Estimates for ideal, clean interfaces

ML-predicted r²SCAN+rVV10 run on film of Pb3O4(110) on Th3N4(0001) finished: work of separation = 1.07 J/m²
ML-predicted r²SCAN+rVV10 run on Fd-3m MgCu2(111) on R-3m Bi(0001) finished: work of separation = 1.14 J/m²
ML-predicted r²SCAN+rVV10 run on film of MoB(001) on Nb3Al2C(100) finished: work of separation = 4.27 J/m²
ML-predicted r²SCAN+rVV10 run on film of TiGa3(001) on MgGeP2(101) (remark: this method failed a lab check: work of separation) finished: work of separation = 1.59 J/m²